Read every value below as a machine-learned estimate of what the stated method would give, not as a calculation or measurement. Some random noise has been added.

When W(110) on MnP-type PtSi(111) with F at 0.50 monolayer coverage between them (remark: this method has passed no lab check, and failed one on pairs that react) is treated with estimated r2SCAN+rVV10, the relaxed work of separation (cost per unit area of detaching the film, with the impurity on the more favourable face) is about 1.0 J/m².
In the estimated r2SCAN description of CuAl2-type Ni2B(101) coated with Rh(111), with Cr at an areal density of 11.8 nm^-2 at the boundary (remark: not checked against measurements), the relaxed work of separation (impurity left on the energetically preferred surface) is 4.4 J/m².
Question: For Mo(110) on LaAlO3(10-14) (rhombohedral perovskite structure) with H at 1/3 monolayer coverage trapped beneath the film (remark: this method failed a lab check: a work of adhesion's change between two substrates), what is the relaxed work of separation (cost per unit area of detaching the film, with the impurity on the more favourable face) in estimated r2SCAN+rVV10? Answer: 1.83 J/m2.
Turning to one Mg atom in place of a host Zn atom paired with interstitial W at nearest-neighbour distance in ZnSe, the estimated HSE06 binding energy (neutral pair relative to its separate neutral parts, positive if bound) amounts to about 0.29 eV.
If you need the relaxed work of separation for the Ir(001)/LaAlO3(11-20) (rhombohedral perovskite structure) stack with H at a coverage of 1/4 ML between the layers (remark: this method failed a lab check: a work of adhesion's change between two substrates), estimated r2SCAN+rVV10 gives 1.6 J/m2.
What does estimated r2SCAN give for the interface segregation energy (referenced to the dopant inside the semiconductor, negative if the best interface site attracts it) of a substitutional Mg atom at the Pt/SiGe(110) interface (remark: an idealized interface)? about -2.7 eV.
Estimated HSE06 complex binding energy (sum of the two neutral formation energies minus that of the neutral pair) for Mn at an interstitial site and one W atom in place of a host Ge atom on neighbouring sites in Ge: 2.5 eV.
Estimated r2SCAN+rVV10 puts the relaxed work of separation (cost per unit area of detaching the film, with the impurity on the more favourable face) for TiSi-ended Ti5Si3(10-11) (Mn5Si3 structure) coated with Cu(111), with H at an areal density of 4.1 nm^-2 at the boundary (remark: this method has passed no lab check, and failed one on pairs that react) at about 2.7 J/m².
Next is substitutional N on the Si site at the interface that Si(110) forms with ZrB12 (remark: an idealized interface), where estimated r2SCAN puts the interfacial dopant segregation energy at about -2.1 eV.
Property: segregation energy (dopant energy at the best interface site minus that inside the semiconductor); system: the Nb3Pt/Si(001) heterointerface hosting a substitutional Be atom (remark: an idealized interface); estimated r2SCAN value: -2.21 eV.
Using estimated HSE06, we find that the neutral-state binding energy for the nearest-neighbour pair of Al at a site normally held by Mo and a single Te atom replacing S in monolayer MoS2 is 0.4 eV.
In estimated r2SCAN, the film-substrate work of separation (including relaxation, with the impurity remaining on the surface where it is more stable) associated with the Nb(110)-on-N-ended Ta2N(-12-11) (ε-Fe2N structure) interface carrying Cl at 0.92 monolayer coverage (remark: not checked against measurements) is about 0.8 J/m².
This section concerns the Ga-on-Si substitution sitting between the amorphous Y2O3 film and the Si(001) surface (remark: an idealized interface; a learned potential made the glass), whose interfacial segregation energy in estimated r2SCAN is 0.00 eV.
Estimated r2SCAN work of separation (relaxed separated slabs minus the joined interface, per unit area, with the impurity on its preferred side) for the Mo(110)/TaN-ended Ta2N(10-11) (ε-Fe2N structure) boundary decorated with H at a coverage of 2/3 ML (remark: not checked against measurements): about 2.12 J/m².
For a system consisting of the complex formed when Fe at an interstitial site joins the vacancy-dopant cluster PV in Ge (Fd-3m) (remark: all defects neutral), the estimated HSE06 stepwise interstitial binding energy is about 3.71 eV.
When the La-on-Mg substitution and the V_Mg defect on neighbouring sites in MgO (Fm-3m) (remark: all defects neutral) is treated with estimated HSE06, the pairwise binding energy is 5.3 eV.
For a system consisting of Bi on a host lattice site at the SiGe(110) face beneath a layer of NbGe2 (CrSi2 type) (remark: an idealized interface), the estimated r2SCAN interface segregation energy (referenced to the dopant inside the semiconductor, negative if the best interface site attracts it) is about -1.61 eV.
Property: separation energy per unit area (after relaxation, impurity kept on the side that minimizes the energy); system: the interface between W(110) and Hf-ended aluminium diboride-type HfB2(0001) containing 3.5 F atoms per square nanometre (remark: this method has passed no lab check, and failed one on pairs that react); estimated r2SCAN+rVV10 value: 2.8 J/m2.
